These calculated values have been blurred a little, so none is exact

According to approximate DFT-HSE06, S on O's site next to Ta on Hf's site in monoclinic HfO2 in P21/c (remark: a level of S_O–Ta_Hf may be missing) has a binding energy of the complex (S_{O}× + Ta_{Hf}× ⇌ (S_{O}-Ta_{Hf})×, > 0 is attractive) of 0.49 eV.